Estimated by a model fitted to DFT

crystal & space group & case & method & result \\
\hline
monoclinic HfO2 & P21/c & single N atom replacing O next to the Sn_Hf substitutional defect & ML-HSE06 & binding energy for E_F pinned at mid-gap 0.3 eV \\
c-Si & - & interstitial N next to an extra Cu atom between lattice sites & ML-HSE06 & binding energy of the pair in charge state 0 1.48 eV \\
wurtzite GaN & P6$_{3}$mc & defect pair of substitutional P on the N site and vanadium in an interstitial position & ML-HSE06 & binding energy (positive if they attract) (P_N(0) + vanadium_i(+3) → P_N–vanadium_i(+3)) 0.43 eV \\
4H-SiC & - & Cl on C's site next to Ti on C's site & estimated HSE06 & neutral complex dissociation energy 0.56 eV \\
alpha-Al2O3 & R-3c & nearest-neighbor pair of a missing O atom and Na substituting for Al & ML-predicted HSE06 & binding energy (positive if they attract) (Fermi level at mid-gap) 2.53 eV \\
HfZrO4 & Pc & nearest-neighbor pair of S replacing an O atom and a La_Hf substitution, an ordered alloy & ML-estimated HSE06 & binding energy (positive if they attract) (La_Hf(-1) + S_O(+4) → La_Hf–S_O(+3)) 1.05 eV \\